Rough figures, taken from calculations and perturbed at random

- 2H-aluminum nitride, nearest-neighbor Ti_Al–Ga_Al pair: approximate HSE06 hybrid DFT association energy ((Ga_Al-Ti_Al)× from Ga_Al× + Ti_Al×, > 0 is attractive) 0.16 eV
- monoclinic hafnium oxide (P2_1/c), nearest-neighbor V_O–Nb_Hf pair: approximate HSE06 hybrid DFT association energy ((Nb_Hf-V_O)× from Nb_Hf× + V_O×, > 0 is attractive) 0.96 eV
- 4H-SiC (P63mc), P on Si's site next to a vacancy of Si: approximate HSE06 hybrid DFT (remark: P_Si–v_Si can rearrange into a lower defect) E(-/2-) - E_VBM 2.12 eV
- m-zirconia, nearest-neighbor Ge_Zr–C_O pair: approximate HSE06 hybrid DFT (remark: some electrons of C_O–Ge_Zr(-4) may be the host's own) E(2-/4-) - E_VBM 5.03 eV
- ordered Hf0.5Zr0.5O2 (Pc), nearest-neighbor Ga_Hf–Ga_Hf pair, an ordered alloy: approximate HSE06 hybrid DFT (remark: the host may rearrange around Ga_Hf–Ga_Hf(+1); a lower state of Ga_Hf–Ga_Hf(+1) may be missing; the host may rearrange around Ga_Hf–Ga_Hf(0)) E(+/0) - E_VBM 0.18 eV
- β-silicon nitride, Sn_i migration, doubly positive: approximate r2SCAN meta-GGA E_mig along [0 0 1] 0.11 eV